Machine-learning estimates, not calculations

Crystal; Method; Remark; Result
P63/mmc PtSn(10-10) on R-3m CuRhO2(01-12); surrogate r2SCAN+rVV10; this method failed a lab check: work of separation; work of separation per unit area 1.47 J/m^2
Co(0001) on Mo-ended Mo3Si(110) (A15 structure); surrogate r2SCAN+rVV10; this method has passed no lab check, and failed one on pairs that react; interface separation energy 4.44 J/m^2
body-centered cubic Ta(110)/tetragonal Bi2O2Te(103); surrogate r2SCAN+rVV10; this method failed a lab check: work of separation; work of separation per unit area 3.1 J/m^2
hexagonal Zr(0001)/monoclinic Ga2Se3(010); surrogate r2SCAN+rVV10; this method failed a lab check: work of separation; work of separation per unit area 2.45 J/m^2
orthorhombic Mo2C(101)/InSe(0001) [P6_3/mmc]; surrogate r2SCAN+rVV10; this method failed a lab check: work of separation; work of separation per unit area 1.51 J/m^2
fcc Cu(100)/hexagonal Nb2AlC(0001); surrogate r2SCAN+rVV10; -; work of separation per unit area 4.22 J/m^2
Pm-3n V3Sn(110) on Fm-3m Rb2Se(110); surrogate r2SCAN+rVV10; this method failed a lab check: work of separation; work of separation per unit area 1.08 J/m^2
rutile-type IrO2(110)/orthorhombic YSi(010); surrogate r2SCAN+rVV10; -; work of separation per unit area 3.44 J/m^2
MgCu2-type ZrW2(100)/cubic LaRh2(100); surrogate r2SCAN+rVV10; -; work of separation per unit area 5.34 J/m^2
tetragonal NbAs(001)/orthorhombic YSi(111); surrogate r2SCAN+rVV10; -; work of separation per unit area 3.39 J/m^2
α-Ga(001)/B2 TlCl(100); surrogate r2SCAN+rVV10; this method failed a lab check: work of separation; work of separation per unit area 0.33 J/m^2
Im-3m W(110) on P4/mbm Nb3B2(110); surrogate r2SCAN+rVV10; -; work of separation per unit area 7.04 J/m^2
orthorhombic LaLuO3(001)/cubic PbSe(110); surrogate r2SCAN+rVV10; -; work of separation per unit area 1.06 J/m^2
Hf(0001)/MoSi2(101) (molybdenum disilicide type) interface; surrogate r2SCAN+rVV10; this method has passed no lab check, and failed one on pairs that react; interface separation energy 4.19 J/m^2
α-Ge3N4(10-10)/orthorhombic ScAlN2(010) [wurtzite (10-10)]; surrogate r2SCAN+rVV10; -; work of separation per unit area 2.92 J/m^2
cubic InP(110)/orthorhombic InGaN2(100) [wurtzite (11-20)]; surrogate r2SCAN+rVV10; -; work of separation per unit area 1.55 J/m^2
cubic CoAl(110)/trigonal ZrSe2(0001); surrogate r2SCAN+rVV10; this method failed a lab check: work of separation; work of separation per unit area 0.89 J/m^2
Y(0001)/TiN(110) (rock salt type) interface; surrogate r2SCAN+rVV10; this method has passed no lab check, and failed one on pairs that react; interface separation energy 3.68 J/m^2
tetragonal Pr2O2Te(101)/β-TeO3(11-20); surrogate r2SCAN+rVV10; -; work of separation per unit area 2.36 J/m^2
cubic TiPtGe(110)/cubic SnF3(100); surrogate r2SCAN+rVV10; -; work of separation per unit area 1.23 J/m^2
P63/mmc Hf(10-11) on Fm-3m ThN(111); surrogate r2SCAN+rVV10; -; work of separation per unit area 3.41 J/m^2
tetragonal Mo5Si3(100)/bct In(110); surrogate r2SCAN+rVV10; -; work of separation per unit area 2.59 J/m^2
cubic BP(110)/monoclinic Sr2B2O5(001); surrogate r2SCAN+rVV10; -; work of separation per unit area 0.45 J/m^2
Zn(0001)/LiCl(110) (rock salt type) interface; surrogate r2SCAN+rVV10; this method failed a lab check: a work of adhesion's change between two substrates; interface separation energy 0.33 J/m^2